Surrogate-model predictions for possibly hypothetical materials:

According to ML-HSE06 + SOC, a Hg0.4375Zn0.5625S0.5Se0.5/Al0.0625In0.9375P heterostructure, coherently strained to (110)-oriented Ge (remark: this method failed a lab check) has a valence band offset ΔEv (positive if lower in In0.9375Al0.0625P) of -0.37 eV.
According to ML-HSE06 + SOC, Si0.59375Ge0.40625/Si0.96875Sn0.03125 on Si(001) (remark: this method failed a lab check) has a valence band offset ΔEv (positive if lower in Si0.96875Sn0.03125) of 0.30 eV.
At the ML-HSE06 + SOC level, a GaSb0.8125As0.1875/InSb0.5P0.5 heterostructure, coherently strained to (110)-oriented InP (remark: this method failed a lab check) shows a valence band offset ΔEv (positive if lower in InP0.5Sb0.5) of 0.17 eV.
At the ML-HSE06 + SOC level, a GaSb0.5As0.5/Al0.625Ga0.375As0.3125Sb0.6875 heterostructure, coherently strained to (001)-oriented InP (remark: this method failed a lab check) shows a valence band offset ΔEv (positive if lower in Al0.625Ga0.375As0.3125Sb0.6875) of 0.07 eV.
At the ML-HSE06 + SOC level, a Zn0.375Cd0.625S0.0625Se0.9375/In0.25Al0.5625Ga0.1875As heterostructure, coherently strained to (001)-oriented InP (remark: this method failed a lab check) shows a valence band offset ΔEv (positive if lower in In0.25Al0.5625Ga0.1875As) of -0.66 eV.
At the ML-HSE06 + SOC level, a Ge0.21875Si0.78125/GaAs heterostructure, coherently strained to (001)-oriented GaAs (remark: this method failed a lab check) shows a valence band offset ΔEv (positive if lower in GaAs) of 0.04 eV.
According to ML-HSE06 + SOC, a Mg0.9375Zn0.0625S/Si0.75Ge0.125Sn0.125 heterostructure, coherently strained to (001)-oriented Si (remark: this method failed a lab check) has a valence band offset ΔEv (positive if lower in Si0.75Ge0.125Sn0.125) of -2.38 eV.
According to ML-HSE06 + SOC, an Al0.25In0.75Sb/Al0.625In0.375Sb heterostructure, coherently strained to (001)-oriented AlAs0.375Sb0.625 (remark: this method failed a lab check) has a valence band offset ΔEv (positive if lower in In0.375Al0.625Sb) of 0.27 eV.
At the ML-HSE06 + SOC level, a Hg0.25Cd0.75S0.125Se0.875/In0.5Al0.375Ga0.125As0.75Sb0.25 heterostructure, coherently strained to (001)-oriented GaAs0.875Sb0.125 (remark: this method failed a lab check) shows a valence band offset ΔEv (positive if lower in In0.5Al0.375Ga0.125As0.75Sb0.25) of -0.79 eV.
At the ML-HSE06 + SOC level, In0.5625Al0.4375P/In0.5Ga0.5P on InP(001) (remark: this method failed a lab check) shows a valence band offset ΔEv (positive if lower in In0.5Ga0.5P) of -0.27 eV.
At the ML-HSE06 + SOC level, CdS/In0.5625Al0.4375As on In0.875Al0.125As(001) (remark: this method failed a lab check) shows a valence band offset ΔEv (positive if lower in In0.5625Al0.4375As) of -1.11 eV.
According to ML-HSE06 + SOC, a Ga0.9375In0.0625Sb/In0.125Al0.875As0.25Sb0.75 heterostructure, coherently strained to (001)-oriented InP (remark: this method failed a lab check) has a valence band offset ΔEv (positive if lower in In0.125Al0.875As0.25Sb0.75) of 0.59 eV.
At the ML-HSE06 + SOC level, a Ge0.15625Si0.84375/Mg0.6875Hg0.3125S heterostructure, coherently strained to (001)-oriented Si (remark: this method failed a lab check) shows a valence band offset ΔEv (positive if lower in Hg0.3125Mg0.6875S) of 1.34 eV.
According to ML-HSE06 + SOC, a CdTe/Cd0.875Hg0.125Te heterostructure, coherently strained to (001)-oriented CdTe (remark: this method failed a lab check) has a valence band offset ΔEv (positive if lower in Hg0.125Cd0.875Te) of -0.07 eV.
At the ML-HSE06 + SOC level, an Al0.1875Ga0.8125Sb0.8125P0.1875/Ga0.75Al0.25As heterostructure, coherently strained to (001)-oriented GaAs (remark: this method failed a lab check) shows a valence band offset ΔEv (positive if lower in Al0.25Ga0.75As) of 0.97 eV.
According to ML-HSE06 + SOC, a CdS/ZnSe0.625S0.375 heterostructure, coherently strained to (001)-oriented GaAs (remark: this method failed a lab check) has a valence band offset ΔEv (positive if lower in ZnS0.375Se0.625) of -0.42 eV.
At the ML-HSE06 + SOC level, AlP0.8125Sb0.1875/InP on In0.9375Ga0.0625P(001) (remark: this method failed a lab check) shows a valence band offset ΔEv (positive if lower in InP) of 0.19 eV.
According to ML-HSE06 + SOC, an InP0.125As0.875/Zn0.625Cd0.3125Mg0.0625Se heterostructure, coherently strained to (001)-oriented Zn0.5Cd0.5Se (remark: this method failed a lab check) has a valence band offset ΔEv (positive if lower in Zn0.625Cd0.3125Mg0.0625Se) of 0.97 eV.
At the ML-HSE06 + SOC level, an In0.25Ga0.75As0.75Sb0.25/Ga0.6875Al0.3125As heterostructure, coherently strained to (001)-oriented Al0.5625Ga0.4375As0.25Sb0.75 (remark: this method failed a lab check) shows a valence band offset ΔEv (positive if lower in Al0.3125Ga0.6875As) of 0.20 eV.
According to ML-HSE06 + SOC, an In0.5625Ga0.4375As0.5P0.5/Al0.3125In0.6875As heterostructure, coherently strained to (001)-oriented In0.875Al0.125As (remark: this method failed a lab check) has a valence band offset ΔEv (positive if lower in In0.6875Al0.3125As) of 0.12 eV.
At the ML-HSE06 + SOC level, In0.0625Ga0.9375As0.8125P0.1875/AlAs0.6875P0.3125 on AlAs0.9375P0.0625(001) (remark: this method failed a lab check) shows a valence band offset ΔEv (positive if lower in AlAs0.6875P0.3125) of 0.63 eV.
According to ML-HSE06 + SOC, an In0.75Al0.25As0.3125P0.125Sb0.5625/CdTe heterostructure, coherently strained to (001)-oriented Hg0.1875Zn0.25Cd0.4375Mg0.125Te (remark: this method failed a lab check) has a valence band offset ΔEv (positive if lower in CdTe) of 0.40 eV.
At the ML-HSE06 + SOC level, Si0.875Ge0.0625Sn0.0625/Si0.84375Ge0.15625 on Si0.46875Ge0.53125(110) (remark: this method failed a lab check) shows a valence band offset ΔEv (positive if lower in Si0.84375Ge0.15625) of 0.04 eV.
At the ML-HSE06 + SOC level, AlAs0.75P0.25/In0.125Ga0.875As0.75Sb0.25 on In0.43Ga0.57As(001) (remark: this method failed a lab check) shows a valence band offset ΔEv (positive if lower in In0.125Ga0.875As0.75Sb0.25) of -0.77 eV.